Estimates for ideal, clean interfaces

* manganese arsenide (10-10)/strontium titanate (100): ML-predicted r2SCAN+rVV10 (remark: this method failed a lab check: work of separation) interface separation energy 0.7 J/m2
* Pnma Ir2Si(010) on I4/mmm TiAl3(112): ML-predicted r2SCAN+rVV10 interface separation energy 4.5 J/m2
* palladium(111)/aluminum niobate (001): ML-predicted r2SCAN+rVV10 (remark: this method failed a lab check: work of separation) interface separation energy 0.9 J/m2
* SrPd₅(10-10)/tantalum monoboride (010): ML-predicted r2SCAN+rVV10 interface separation energy 5 J/m2
* erbium arsenide (100)/Co₂MnSi(211): ML-predicted r2SCAN+rVV10 interface separation energy 2.4 J/m2
* diplatinum silicide (101)/nickel monoboride (111): ML-predicted r2SCAN+rVV10 interface separation energy 2.6 J/m2
* rhodium(100)/calcium tungstate (001): ML-predicted r2SCAN+rVV10 (remark: this method failed a lab check: work of separation) interface separation energy 1.1 J/m2
* PrCd(110)/hexagonal boron nitride (0001): ML-predicted r2SCAN+rVV10 (remark: this method failed a lab check: work of separation) interface separation energy 0.3 J/m2